A fitted model's guesses for possibly hypothetical materials (not calculations):

Task: estimate the ML-r2SCAN, quasi-harmonic to first order result for Ag2GdSe4Y [Cmm2].
Answer: mean linear thermal expansion at 300 K by r2SCAN 14 10⁻⁶/K

Task: estimate the ML-r2SCAN result for As2Bi3Pt2 [Pnnm].
Answer: mean linear thermal expansion at 300 K 11 ppm/K

Task: estimate the ML-r2SCAN+U result for HgMnO3 [R-3].
Answer: mean linear thermal expansion at 300 K 8 ppm/K

Q: What does ML-r2SCAN give for Sb2SnZr2 [P4/mbm]?
A: The mean linear thermal expansion at 300 K is 12 ppm/K.

Task: estimate the ML-r2SCAN result for Sm2O3 [P-3m1].
Answer: mean linear thermal expansion at 300 K 10 ppm/K

Q: What does ML-r2SCAN give for B2CGd [P42/mcm]?
A: The mean linear thermal expansion at 300 K is 6 ppm/K.

Task: estimate the ML-r2SCAN, quasi-harmonic to first order result for In2O15Sc6Sr3 [Pm].
Answer: mean linear thermal expansion at 300 K by r2SCAN 8 10⁻⁶/K

Task: estimate the ML-r2SCAN result for Mg3P18Y2 [Fd-3m].
Answer: mean linear thermal expansion at 300 K 8 ppm/K